# Learned estimates of DFT results for materials that may not exist (not simulated directly)

Task: estimate the ML-r2SCAN+rVV10 result for monoclinic AgMg₂RhSb₂ (P2₁/m).
Answer: ΔHf -0.39 eV/atom

Task: estimate the ML-r²SCAN result for hexagonal CaLiSn (P6₃/mmc).
Answer: bulk modulus 35.7 GPa

Q: What does ML-r2SCAN+rVV10 give for amorphous Ge₄N (3.193 g/cc) (remark: a learned potential made the glass)?
A: The formation energy relative to the pure elements is 0.27 eV/atom.

Task: estimate the ML-r²SCAN result for amorphous Zr-B-Si (13 at.% B and 7 at.% Si, balance Zr) (remark: a learned potential made the glass).
Answer: formation energy relative to the pure elements -0.15 eV/atom

Task: estimate the ML-r²SCAN result for YCu4Pd (F-43m).
Answer: plasma frequency ωp 4.27 eV

Q: What does ML-r2SCAN+rVV10 with HSE06 band edges give for the W(110)/ZnTiO₃(101̄4) (ilmenite structure) interface?
A: The n-type Schottky barrier height is 1.16 eV.

Task: estimate the ML-r2SCAN+rVV10 result for the MnIr(112) [P4/mmm]/CdP₂(100) [Pna2₁] interface (remark: this method failed a lab check).
Answer: W_sep 2.44 J/m²

Q: What does ML-GGA-PBEsol give for the (101̄0) face of trigonal B₈Na₂Y₅ (P3̄1m)?
A: The work function is 2.94 eV.

Q: What does ML-r2SCAN+rVV10 give for the (110) face of orthorhombic Se₃SrZn₂ (Cmc2₁)?
A: The surface energy γ is 0.48 J/m².

Q: What does ML-r2SCAN with HSE06 band edges give for Si on Al's site in AlN (P42/mnm) (remark: further charges may be stable)?
A: The (0/+) CTL above the VBM is 5.06 eV.

Q: What does ML-r2SCAN+rVV10 with HSE06 band edges give for Sb at the Te position in monoclinic BiGaTe (Cm) (at the defect's most favorable μ limit) (remark: further charges may be stable)?
A: The defect formation energy at mid-gap is 0.40 eV.

Task: estimate the ML-r2SCAN+rVV10 result for the (101) face of tetragonal GeS₂ (germanium(IV) sulfide) (I4̄2d) (from the bulk band edges).
Answer: ionization energy 6.68 eV

Task: estimate the ML-HSE result for Mn at the In position in orthorhombic FeInN₂ (Pmc2₁) (remark: further charges may be stable).
Answer: (-/0) CTL above the VBM 1.09 eV

Q: What does ML-r2SCAN+rVV10 give for amorphous Si49Al32B19 oxide (remark: a learned potential made the glass)?
A: The elastic modulus is 68 GPa.

Q: What does ML-r²SCAN give for the (101̄1) face of rhombohedral In₂La₂N (R3̄m)?
A: The energy of adsorption of NH₂ (r²SCAN meta-GGA) is -1.07 eV.

Q: What does ML-r2SCAN+U give for orthorhombic F₇Li₃Ni₂ (Cmc2₁)?
A: The valence-band hole effective mass is 15.8 m0.

Q: What does ML-r²SCAN give for orthorhombic Ba₂₄Be₇CdS₃₂ (Pmn2₁) (temperature: 300)?
A: The isotopically pure average lattice thermal conductivity at 300 K (r2SCAN, BTE) is 1.09 W/(m·K).

Q: What does ML-r2SCAN with HSE06 band edges give for the O vacancy in orthorhombic LuVO₄ (lutetium orthovanadate) (Immm) (remark: further charges may be stable)?
A: The (0/+) CTL above the VBM is 3.76 eV.

Task: estimate the ML-r2SCAN with hybrid band edges result for the Hf₀.₄Si₀.₆O₂/SiGe₃ heterojunction (remark: a learned potential made the glass; this method failed a lab check).
Answer: conduction band offset (insulator relative to the semiconductor) 3.24 eV

Q: What does ML-r2SCAN+rVV10 give for amorphous ITZO (Sn:In:Zn = 51:28:21) (remark: a learned potential made the glass)?
A: The density is 6.55 g/cm^3.

Q: What does ML-r2SCAN+rVV10 with HSE06 band edges give for Fm-3m Ir(111) on R-3c InF3(0001) (remark: this method failed a lab check)?
A: The n-type Schottky barrier height is 1.72 eV.

Task: estimate the ML-r2SCAN+rVV10 result for amorphous titanium aluminum hafnium oxide (Ti₀.₆₄Al₀.₂Hf₀.₁₆O₁.₉) (remark: a learned potential made the glass).
Answer: elastic modulus 136 GPa

Task: estimate the ML model of a dielectric-dependent hybrid+SOC result for the Ca₀.₅Pb₀.₅Zr₀.₂₅Ti₀.₇₅O₃–KTaO₃ heterointerface (substrate: LSAT(001)) (remark: this method failed a lab check).
Answer: conduction-band offset (second layer minus the first layer) -0.07 eV

Q: What does ML-r²SCAN give for the (100) face of triclinic magnesium pyrovanadate (from the bulk band edges)?
A: The ionization energy is 8.26 eV.